# Surrogate-model predictions (not first-principles results)

crystal, method, electron barrier [eV]
Cu(111)–MoO3(100) interface, ML-r²SCAN+rVV10 with HSE06 band edges, 0.36
K(110)–SnO2(110) interface, ML-r²SCAN+rVV10 with HSE06 band edges, -0.73
CuAu(101)–NaTaO3(010) interface, ML-r²SCAN+rVV10 with HSE06 band edges, 0.88
NiAl(110)–LaGaO3(010) interface, ML-r²SCAN+rVV10 with HSE06 band edges, 2.40
NiAl(110)–Al-terminated LiAlO2(101) interface, ML-r²SCAN+rVV10 with HSE06 band edges, 2.90
Rh(001)–Sr-terminated SrHfO3(010) interface, ML-r²SCAN+rVV10 with HSE06 band edges, 2.66
CoAl(110)–KCl(001) interface, ML-r²SCAN+rVV10 with HSE06 band edges, 3.09
Pb(001)–La2SiO5(100) interface, ML-r²SCAN+rVV10 with HSE06 band edges, 2.79